Estimated by a model fitted to DFT

The chlorine interstitial adjacent to substitutional magnesium on the calcium site (Cl_i–Mg_Ca) in cubic CaF2 was studied in estimated hybrid DFT (HSE06) (remark: shallow levels aren't counted), where its ε(+/0) − Ev equals 2.51 eV.
Within estimated hybrid DFT (HSE06), the chlorine interstitial adjacent to a carbon interstitial (Cl_i–C_i) in diamond (C) is found to have a binding energy (> 0 is attractive) for Fermi energy at the conduction band edge of 4.04 eV.
Substitutional zinc on the tin site adjacent to substitutional beryllium on the tin site (Zn_Sn–Be_Sn) in rutile SnO2 was studied in ML-hybrid DFT (HSE06), where its binding energy (> 0 is attractive) for Fermi energy at mid-gap equals 0.87 eV.
Within estimated DFT (r2SCAN), Mo_i migration in 4H-SiC (q = +4) is found to have a migration barrier of 2.76 eV.
The sodium interstitial adjacent to substitutional chlorine on the oxygen site (Na_i–Cl_O) in ceria (CeO2) (Fm-3m) was studied in ML-estimated hybrid DFT (HSE06) (remark: shallow levels aren't counted), where its Ec − ε(4+/2+) equals 3.03 eV.
Substitutional strontium on the hafnium site adjacent to substitutional silver on the hafnium site (Sr_Hf–Ag_Hf) in monoclinic HfO2 (P21/c) was studied in ML-hybrid DFT (HSE06), where its binding energy (> 0 is attractive) for (Ag_Hf–Sr_Hf)^{5-} from Ag_Hf^{3-} + Sr_Hf^{2-} equals -0.94 eV.
Substitutional strontium on the zinc site adjacent to substitutional nitrogen on the oxygen site (Sr_Zn–N_O) in wurtzite ZnO was studied in estimated hybrid DFT (HSE06) (remark: shallow levels aren't counted), where its ε(3+/0) − Ev equals 0.56 eV.
Substitutional yttrium on the gallium site adjacent to substitutional sulfur on the nitrogen site (Y_Ga–S_N) in wurtzite GaN was studied in surrogate hybrid DFT (HSE06), where its binding energy (> 0 is attractive) for (S_N–Y_Ga)^{+} from S_N^{+} + Y_Ga^{0} equals -0.15 eV.
Ag on Si's site next to interstitial O in alpha-quartz SiO2 (P3221) was studied in ML-hybrid DFT (HSE06) (remark: shallow levels aren't counted), where its ε(-/2-) − Ev equals 3.82 eV.
The iron interstitial adjacent to platinum on a lattice site (Fe_i–Pt_Si) in diamond cubic Si was studied in ML-predicted hybrid DFT (HSE06) (remark: shallow levels aren't counted), where its Ec − ε(0/-) equals 0.21 eV.
Substitutional niobium on the molybdenum site adjacent to substitutional gallium on the molybdenum site (Nb_Mo–Ga_Mo) in 2H-MoS2 (P63/mmc) was studied in ML-estimated hybrid DFT (HSE06), where its binding energy (> 0 is attractive) for neutral pair from neutral constituents equals 0.16 eV.
Within estimated DFT (r2SCAN), Si migration by the interstitial mechanism in YOF (R-3m) (rhombohedral, charge +4) is found to have a migration barrier of 2.09 eV.
Within ML-hybrid DFT (HSE06), substitutional zinc on the silicon site adjacent to substitutional molybdenum on the silicon site (Zn_Si–Mo_Si) in ZrSiO4 (I41/amd) is found to have a binding energy (> 0 is attractive) for Fermi energy at the valence band edge of -0.23 eV.
The potassium interstitial adjacent to substitutional carbon on the silicon site (K_i–C_Si) in β-Si3N4 was studied in ML-estimated hybrid DFT (HSE06) (remark: shallow levels aren't counted), where its ε(-/3-) − Ev equals 4.82 eV.
Within ML-predicted hybrid DFT (HSE06), Be on Ga's site next to La on Ga's site in zinc-blende GaP (F-43m) is found to have a binding energy (> 0 is attractive) for (Be_Ga–La_Ga)^{-} from Be_Ga^{-} + La_Ga^{0} of 0.25 eV.
Ga on N's site next to interstitial Be in wurtzite AlN (P63mc) was studied in ML-predicted hybrid DFT (HSE06), where its binding energy (> 0 is attractive) for neutral pair from neutral constituents equals 3.02 eV.
The lithium interstitial adjacent to substitutional silicon on the indium site (Li_i–Si_In) in zinc-blende InP (F-43m) was studied in ML-predicted hybrid DFT (HSE06), where its binding energy (> 0 is attractive) for neutral pair from neutral constituents equals -0.4 eV.
Within ML-estimated hybrid DFT (HSE06), substitutional sulfur on the oxygen site adjacent to substitutional iron on the aluminum site (S_O–Fe_Al) in alpha-Al2O3 (R-3c) (remark: shallow levels aren't counted) is found to have an ε(-/2-) − Ev of 7.41 eV.
I on O's site next to Sr on Y's site in cubic Y2O3 (Ia-3) was studied in ML-predicted hybrid DFT (HSE06) (remark: shallow levels aren't counted), where its Ec − ε(0/2-) equals 0.56 eV.
Within estimated hybrid DFT (HSE06), substitutional calcium on the cadmium site adjacent to substitutional silver on the cadmium site (Ca_Cd–Ag_Cd) in zinc-blende CdTe is found to have a binding energy (> 0 is attractive) for Fermi energy at the conduction band edge of 0.01 eV.
Within surrogate hybrid DFT (HSE06), strontium on the titanium site adjacent to substitutional lithium on the titanium site (Sr_Ti–Li_Ti) in tetragonal SrTiO3 (remark: shallow levels aren't counted) is found to have an ε(0/-) − Ev of 0.69 eV.
The carbon interstitial adjacent to sulfur on the zinc site (C_i–S_Zn) in zinc-blende ZnS was studied in ML-hybrid DFT (HSE06) (remark: shallow levels aren't counted), where its ε(0/-) − Ev equals 2.37 eV.
Within surrogate hybrid DFT (HSE06), an arsenic interstitial adjacent to substitutional scandium on the gallium site (As_i–Sc_Ga) in zinc-blende GaAs (F-43m) is found to have a binding energy (> 0 is attractive) for Fermi energy at the valence band edge of 0.3 eV.
Within surrogate DFT (r2SCAN), In_i migration in garnet Y3Al5O12 (q = +3) is found to have a migration barrier of 1.04 eV.
The copper interstitial adjacent to the chromium interstitial (Cu_i–Cr_i) in monoclinic Ga2O3 was studied in ML-predicted hybrid DFT (HSE06), where its binding energy (> 0 is attractive) for (Cr_i–Cu_i)^{5+} from Cr_i^{3+} + Cu_i^{2+} equals -1.34 eV.
Within ML-DFT (r2SCAN), Sc migration by the vacancy mechanism in ZnSe (F-43m) (zinc-blende, on Zn's site, paired with a vacancy of Zn, charge -1) is found to have a migration barrier of 1.47 eV.
Within ML-DFT (r2SCAN), Mo_i migration in tetragonal SnO (q = +3) is found to have a migration barrier of 1.16 eV.
K migration by the interstitial mechanism in BN (F-43m) (zinc-blende, charge +1) was studied in ML-predicted DFT (r2SCAN), where its migration barrier equals 1.73 eV.
Ca on Ga's site next to Ga on As's site in CuAu-I ordered InGaAs2 (P-4m2) (an ordered alloy) was studied in ML-hybrid DFT (HSE06), where its binding energy (> 0 is attractive) for (Ca_Ga–Ga_As)^{2+} from Ca_Ga^{-} + Ga_As^{+} + 2 h⁺ equals 0.79 eV.
Within ML-predicted hybrid DFT (HSE06), zinc on the gallium site adjacent to substitutional beryllium on the zinc site (Zn_Ga–Be_Zn) in InGaZnO4 (P2/m) (alloy in an ordered configuration) (remark: shallow levels aren't counted) is found to have an Ec − ε(+/0) of 2.67 eV.
Substitutional silicon on the tungsten site adjacent to substitutional beryllium on the tungsten site (Si_W–Be_W) in 2H-WS2 (P63/mmc) was studied in surrogate hybrid DFT (HSE06) (remark: shallow levels aren't counted), where its Ec − ε(0/-) equals 1.16 eV.
Within surrogate hybrid DFT (HSE06), Sn_i migration in orthorhombic YF3 (q = +4) is found to have a migration barrier of 1.98 eV.